Estimates for ideal, clean interfaces

We ran ML-predicted r²SCAN+rVV10 on Zr(0001) on a CsAgO(110) substrate (remark: this method failed a lab check: work of separation) and found that its ideal work of separation (W_sep) is 2.19 J/m^2.

When Bi₂Ir₂O₇(111) on a SrMg₂As₂(0001) substrate is calculated with ML-predicted r²SCAN+rVV10 (remark: this method failed a lab check: work of separation), the ideal work of separation (W_sep) is 1.84 J/m^2.